Surrogate-model predictions

ML-estimated r²SCAN+rVV10 run on fcc Co(110)/tetragonal TiGa₃(001) interface finished: work of separation = 4.2 J/m²
ML-estimated r²SCAN+rVV10 run on tetragonal TaO₂(100)/orthorhombic ZrSi(001) interface finished: work of separation = 2.1 J/m²
ML-estimated r²SCAN+rVV10 run on orthorhombic YSi(010)/rhombohedral PtTe(0001) interface finished: work of separation = 1.5 J/m²
ML-estimated r²SCAN+rVV10 run on Ta(110) on Sr-terminated SrZrO₃(010) (orthorhombic perovskite structure) (remark: this method failed a lab check: a work of adhesion's change between two substrates) finished: work of separation = 1.4 J/m²
ML-estimated r²SCAN+rVV10 run on L12 VIr₃(111)/C15 YRh₂(111) interface finished: work of separation = 4.2 J/m²
ML-estimated r²SCAN+rVV10 run on Ti(0001) on Sn-ended CaSnO3(010) (orthorhombic perovskite structure) (remark: this method failed a lab check: a work of adhesion's change between two substrates) finished: work of separation = 5.4 J/m²
ML-estimated r²SCAN+rVV10 run on I-42d AgAlSe2(101) on Fm-3m CaSe(100) finished: work of separation = 0.5 J/m²
ML-estimated r²SCAN+rVV10 run on Fd-3m LuRh2(111) on P42/mnm CoGa3(111) finished: work of separation = 3.5 J/m²
ML-estimated r²SCAN+rVV10 run on orthorhombic PtSi(011)/trigonal MgAl₂C₂(0001) interface (remark: this method failed a lab check: work of separation) finished: work of separation = 2.2 J/m²
ML-estimated r²SCAN+rVV10 run on cubic Fe(110)/tetragonal Sn(101) interface finished: work of separation = 2.9 J/m²
ML-estimated r²SCAN+rVV10 run on cubic YPd₃(100)/Pu2C3-type Y₂C₃(100) interface finished: work of separation = 2.8 J/m²
ML-estimated r²SCAN+rVV10 run on tetragonal TiAl(101)/palmierite-type Sr₃V₂O₈(01-12) interface (remark: this method failed a lab check: work of separation) finished: work of separation = 1 J/m²